{"formula": "zirconia(−111) (baddeleyite structure) with a tungsten(110) overlayer", "xc": "ML-r²SCAN+rVV10", "remark": "this method failed a lab check", "work of separation [J/m²]": 1.85}
{"formula": "hafnium oxide (001) (tetragonal zirconia structure) with a zinc(0001) overlayer", "xc": "ML-r²SCAN+rVV10", "remark": "this method failed a lab check", "work of separation [J/m²]": 0.48}
{"formula": "yttrium oxyfluoride (0001) (rhombohedral oxyfluoride structure) with a titanium nitride (001) overlayer", "xc": "ML-r²SCAN+rVV10", "remark": "this method failed a lab check", "work of separation [J/m²]": 0.47}
{"formula": "dinickel boride (112) (CuAl2 structure) with a cobalt aluminide (110) overlayer", "xc": "ML-r²SCAN+rVV10", "remark": "this method failed a lab check", "work of separation [J/m²]": 4.04}
{"formula": "Sr-ended strontium hafnate (010) (orthorhombic perovskite structure) with a cadmium(0001) overlayer", "xc": "ML-r²SCAN+rVV10", "remark": "this method failed a lab check", "work of separation [J/m²]": 0.66}
{"formula": "molybdenum mononitride (10−11) (δ-MoN structure) with a tantalum(110) overlayer", "xc": "ML-r²SCAN+rVV10", "remark": "this method failed a lab check", "work of separation [J/m²]": 4.90}
{"formula": "C-ended molybdenum monocarbide (0001) (tungsten carbide structure) with a bismuth(0001) overlayer", "xc": "ML-r²SCAN+rVV10", "remark": "this method failed a lab check", "work of separation [J/m²]": 1.64}
{"formula": "zirconia(001) (tetragonal zirconia structure) with a bismuth(0001) overlayer", "xc": "ML-r²SCAN+rVV10", "remark": "this method failed a lab check", "work of separation [J/m²]": 0.35}
{"formula": "Ti-ended titanium silicon carbide (0001) (312 MAX structure) with a rhodium(001) overlayer", "xc": "ML-r²SCAN+rVV10", "remark": "this method failed a lab check", "work of separation [J/m²]": 6.29}
{"formula": "silica(100) (rutile structure) with a ruthenium(0001) overlayer", "xc": "ML-r²SCAN+rVV10", "remark": "this method failed a lab check", "work of separation [J/m²]": 0.52}
{"formula": "yttrium orthoaluminate (010) (orthorhombic perovskite structure) with a niobium(110) overlayer", "xc": "ML-r²SCAN+rVV10", "remark": "this method failed a lab check", "work of separation [J/m²]": 2.67}
{"formula": "ruthenium monosilicide (110) (caesium chloride structure) with a ruthenium aluminide (110) overlayer", "xc": "ML-r²SCAN+rVV10", "remark": "this method failed a lab check", "work of separation [J/m²]": 4.24}